Surrogate-model predictions (not first-principles results)

With ML-r2SCAN+U shifted to the HSE06 gap, we obtain for CuCrV4O12 in C2 a n at 589 nm of 2.48.

Calculations on NiGaFeO₄ in #74 with ML-r2SCAN+U shifted to the HSE06 gap yield a n at 589 nm of 2.19.

Calculations on N₁₂H₂₀Ge₂O₂ in #14 with ML-r2SCAN+rVV10 shifted to the HSE06 gap yield a n at 589 nm of 1.66.

Calculations on CaGe₂S₅ in #59 with ML-r2SCAN+rVV10 shifted to the HSE06 gap yield a n at 589 nm of 2.42.